Surrogate-model predictions

{"formula": "cubic NiAl (110) on top of cubic LaPt2 (100)", "xc": "ML-predicted r2SCAN+rVV10", "work of separation W_sep [J/m^2]": 2.88}
{"formula": "β-Mg2Si (110) on top of monoclinic Cu2SiSe3 (010)", "xc": "ML-predicted r2SCAN+rVV10", "work of separation W_sep [J/m^2]": 1.06}